Source of all values: a machine-learned model estimating the named method's output, not calculations or measurements. Some random noise has been added.

As for the As-on-Si substitution at the Si(110) face beneath a layer of ZrSi (FeB type) (remark: an idealized interface), the segregation energy (final minus initial energy as the dopant leaves the semiconductor interior for the best interface site) with ML-r2SCAN comes out at -0.95 eV.
Property: dopant segregation energy (best interface site relative to the semiconductor interior, negative if the interface is preferred); system: an interface between LaPd3 and Si(001) containing an interstitial Ag atom (remark: an idealized interface); ML-r2SCAN value: -2.2 eV.
For a system consisting of the Li interstitial at the boundary between Si(001) and a film of amorphous Si0.9Ge0.1O2 (remark: an idealized interface; a learned potential made the glass), the ML-r2SCAN interface segregation energy is -3.2 eV.
Here the segregation energy (final minus initial energy as the dopant leaves the semiconductor interior for the best interface site) for YCu5 (relaxed from COD 2106139) on Si(001) with the Mo interstitial at the interface (remark: an idealized interface) is given by ML-r2SCAN as -2.5 eV.
As for the Mg_Si substitutional defect sitting between the W film and the Si(110) surface (remark: an idealized interface), the best-site segregation energy with ML-r2SCAN comes out at about -2.4 eV.
With ML-r2SCAN, the segregation energy (best interface site versus semiconductor bulk, negative values favour pile-up) for the TaNi2/Si(111) heterointerface hosting a single Sb atom replacing Si (remark: an idealized interface) is -0.7 eV.
The table lists the ML-r2SCAN interfacial segregation energy for C on a host lattice site at the plane of contact between Gd and SiGe(110) (remark: an idealized interface) as -0.5 eV.
The ML-r2SCAN number for the dopant segregation energy (best interface site relative to the semiconductor interior, negative if the interface is preferred) of the NiSi2/Ge(111) heterointerface hosting a single Mn interstitial (remark: an idealized interface) is about -3.4 eV.
